Surrogate-model predictions

compound & functional & remark & work of separation W_sep [J m-2] \\
\hline
Sr (111)/MoN-ended MoN (11−20) (δ-MoN structure) stack & ML-r2SCAN+rVV10 & this method has passed no lab check, and failed one on pairs that react & 1.98 \\
orthorhombic Mo2C (010)/hexagonal FeSn (0001) junction & ML-r2SCAN+rVV10 & - & 4.16 \\
fcc Cu (100)/hexagonal Ti2InN (0001) junction & ML-r2SCAN+rVV10 & - & 4.15 \\
In (101)/TaC (110) (rock salt structure) stack & ML-r2SCAN+rVV10 & this method has passed no lab check, and failed one on pairs that react & 2.52 \\
Pm-3m ThRh3(100) on R-3m PdCoO2(01-15) & ML-r2SCAN+rVV10 & - & 3.17 \\
cubic SrSe (100)/orthorhombic BaSiO3 (001) junction & ML-r2SCAN+rVV10 & - & 0.85 \\
Co (0001)/NbC (001) (rock salt structure) stack & ML-r2SCAN+rVV10 & this method has passed no lab check, and failed one on pairs that react & 3.11 \\
orthorhombic PdSi (011)/tetragonal AgYTe2 (101) junction & ML-r2SCAN+rVV10 & this method failed a lab check: work of separation & 1.05 \\
hexagonal VP (10-10)/rhombohedral CsGeI3 (11-20) junction & ML-r2SCAN+rVV10 & this method failed a lab check: work of separation & 0.47 \\
orthorhombic Mo2C (010)/C15 YNi2 (110) junction & ML-r2SCAN+rVV10 & - & 4.3 \\
cubic SrMg (100)/tetragonal CaHCl (001) junction & ML-r2SCAN+rVV10 & this method failed a lab check: work of separation & 0.23 \\
fcc Co (100)/CsCl-type SmRh (110) junction & ML-r2SCAN+rVV10 & - & 3.28 \\
P63/mmc Ru(0001) on Pnma Sb2Se3(100) & ML-r2SCAN+rVV10 & this method failed a lab check: work of separation & 1.93 \\
rock-salt LiF (100)/rhombohedral NaLuS2 (10-14) junction & ML-r2SCAN+rVV10 & - & 0.47 \\
Fm-3m YH2(111) on P6/mmm TaB2(10-11) & ML-r2SCAN+rVV10 & - & 2.03 \\
orthorhombic TiGe2 (010)/fcc Pd (111) junction & ML-r2SCAN+rVV10 & - & 3.56 \\
CsCl-type TbZn (110)/cubic Mo3Ge (100) junction & ML-r2SCAN+rVV10 & - & 3.37 \\
V (110)/TiO2 (101) (rutile structure) stack & ML-r2SCAN+rVV10 & this method failed a lab check: a work of adhesion's change between two substrates & 3.19 \\
tetragonal YB4 (110)/L12 NbIr3 (100) junction & ML-r2SCAN+rVV10 & - & 4.4 \\
cubic AgCl (100)/tetragonal Ba2ZrO4 (001) junction & ML-r2SCAN+rVV10 & - & 0.65 \\
Fm-3m HfN(100) on Fmmm Cs2P3(001) & ML-r2SCAN+rVV10 & this method failed a lab check: work of separation & 0.27 \\
P4/mmm TiAl(001) on I41/amd ThCl4(001) & ML-r2SCAN+rVV10 & this method failed a lab check: work of separation & 1.16 \\
hexagonal Mg (10-10)/orthorhombic PdSi (111) junction & ML-r2SCAN+rVV10 & - & 2.19 \\
monoclinic Nb2O5 (001)/trigonal BeF2 (10-11) junction & ML-r2SCAN+rVV10 & - & 0.89 \\